Y₃Au₂ on a 4H-SiC (0001) substrate was studied in ML-r²SCAN, where its interface energy per unit area equals 1.27 J/m2. MoNi₄ on a 6H-SiC (0001) substrate was studied in ML-r²SCAN, where its interface energy per unit area equals 1.22 J/m2. Within ML-r²SCAN, Mo₃Ga on a CdZnTe₂ (001) substrate is found to have an interface energy per unit area of 1.56 J/m2. Within ML-r²SCAN, Yb3Ge5 on GaSb(110) is found to have an interface energy per unit area of 0.25 J/m2. Within ML-r²SCAN, VSn2 on AlN(10-10) is found to have an interface energy per unit area of 1.98 J/m2. Pt₃Te₄ on a ZnSe (110) substrate was studied in ML-r²SCAN, where its interface energy per unit area equals 0.76 J/m2. Ta2AlC on InAlAs2(110) was studied in ML-r²SCAN, where its interface energy per unit area equals 0.90 J/m2. ScRh on a ZnS (110) substrate was studied in ML-r²SCAN, where its interface energy per unit area equals 0.01 J/m2. Within ML-r²SCAN, VIr₃ on a CdSe (0001) substrate is found to have an interface energy per unit area of 1.49 J/m2. Ti3Pt5 on diamond(111) was studied in ML-r²SCAN, where its interface energy per unit area equals 3.46 J/m2. CoSi on AlAs(110) was studied in ML-r²SCAN, where its interface energy per unit area equals 1.91 J/m2. Re₂P on an AlSb (001) substrate was studied in ML-r²SCAN, where its interface energy per unit area equals 1.29 J/m2.